These calculated values have been blurred a little, so none is exact.

Density functional theory with approximate r2SCAN+rVV10 with HSE06 band edges puts the valence-band offset (MoSi$_2$N$_4$ minus CaI$_2$) for 1L-CaI$_2$/1L-MoSi$_2$N$_4$ (remark: this method failed a lab check: barrier for holes) at 0.78 eV.
The 3D migration barrier for Zn interstitial migration in AlAs (q=+2), according to approximate HSE06, is about 0.65 eV.
For 1L-HfNCl/1L-GaGeTe (remark: this method failed a lab check: barrier for holes), the valence-band offset (GaGeTe minus HfNCl) at the approximate r2SCAN+rVV10 with HSE06 band edges level of theory is 2.27 eV.
Approximate dielectric-dependent hybrid with spin–orbit coupling predicts the valence-band offset (BaTiO$_3$ minus K$_{0.5}$Ag$_{0.5}$NbO$_3$) for the BaTiO$_3$–Ag$_{0.5}$K$_{0.5}$NbO$_3$ heterointerface on a (001) BaTiO$_3$ substrate to be -0.2 eV.
The conduction-band offset (AgAlSe$_2$ minus ZnS) obtained with approximate r2SCAN+rVV10 with HSE06 band edges for the AgAlSe$_2$(101) [I$\bar{4}$2d]/ZnS(100) [F$\bar{4}$3m] interface is about -0.44 eV.
Estimated conduction-band offset (Al$_{0.4375}$Ga$_{0.5625}$Sb minus In$_{0.875}$Al$_{0.125}$As) for the Al$_{0.125}$In$_{0.875}$As–Ga$_{0.5625}$Al$_{0.4375}$Sb heterointerface on a (001) InAs substrate (approximate HSE06 with spin–orbit coupling): 1.26 eV.
We consider the Cd-for-Al or Cd-for-Ga substitution at the heterointerface of AlN on (0001)-oriented GaN (2.85×10¹⁴/cm²), for which the approximate HSE06 E$_{seg}$ (relative to bulk AlN) is -0.13 eV.
Going by approximate r2SCAN+rVV10 with HSE06 band edges, the conduction-band offset (InSe minus ZrSe$_2$) for 1L-InSe/1L-ZrSe$_2$ should be 0.58 eV.
For Cu-doped Ag at 700 K, we find the approximate r2SCAN most negative segregation energy to be -0.1 eV.
The approximate HSE06 result for the ΔE (interstitial in Ge bulk minus main interface site) of the Ge/Si$_{0.25}$Ge$_{0.75}$(001) heterojunction with Cu incorporated interstitially at the interface (1.59×10¹⁴/cm²) (remark: another sort of site lies lower; the alloy is an ordered stand-in) is about 0.15 eV.
What does approximate r2SCAN give for the upper-bound estimate of the three-dimensional migration energy barrier of Zr interstitial migration in orthorhombic YF$_3$ (q=+2, unpaired electrons: 2) (remark: If the spin changes on the way, to 0 unpaired electrons, the barrier in r2SCAN could be as low as 1.15 eV, or lower if opposite spins part; If the spin changes on the way, to 0 unpaired electrons, the barrier in HSE06 could be as low as 1.09 eV, or lower if opposite spins part)? about 1.84 eV.
The approximate HSE06 functional places the metastable (2+/+) CTL below the CBM for the complex formed by substitutional S on the O site and the H interstitial in beta-Ga$_2$O$_3$ at 3.63 eV.
The table lists the approximate PBE0 (0/2-) CTL above the VBM for the complex formed by substitutional Si on the Zr site and substitutional Si on the Zr site in monoclinic ZrO$_2$ (remark: some electrons of Si_Zr–Si_Zr(-2) may be the host's own) as about 5.48 eV.
We report the approximate HSE06 (-/2-) CTL above the VBM for the complex formed by substitutional Be on the Ga site and substitutional Be on the Ga site in GaN as 1.18 eV.
Next is W on ZnO(000-1) (remark: this method failed its lab check), where approximate r2SCAN with HSE06 band edges puts the p-type Schottky barrier height at 3.0 eV.
For the n-type Schottky barrier height of Cmcm VB(001) on I23 Bi12SiO20(110) (remark: this method failed a lab check: a barrier's change between two metals on one substrate), approximate r2SCAN+rVV10 with HSE06 band edges yields about 0.8 eV.
